Estimates, from a fitted model

Table. ML-estimated formation enthalpy [eV/atom].
B2 YbRu: -0.28
CsAuBr4: -0.88
Ta2H0.235F0.705: -0.91
Cu2SbHO5: -1.18
CsCl2: -1.56
Cd2O: -0.73
double perovskite Cs2NaErBr6: -2.17
Tl2Ti2: -0.06
AgP (Pbca, no. 61): -0.02
Cr2GaV: -0.18
Hf2Sn (I4/mcm, no. 140): -0.51
Pr2YSn4: -0.81
Cs2SeMo3O12 (P63): -1.92
HfAl0.86Zn2.14: -0.40
TiGe: -0.68
Al2(MoO4)3(H2O)9: -1.53
Al0.95B0.05N: -1.60
CsLiO: -1.59
Rh3P: -0.55
H2N6: 0.43
Pr3Ge6N11 (P4bm, no. 100): -0.70
Ir5Si3: -0.56
ReBr3: -0.52
Sb2Ge3: -0.02
Cs2Se (dicesium selenide): -1.32
LiNbCrO2F5: -3.02
Co0.95Cr0.05As2.92: -0.25
Rb2CrS4: -1.02
CeAs0.2Sb0.8: -1.36
Mn2Fe3Au: -0.04
CoPb: 0.14
Sb4TeBr9Cl: -0.61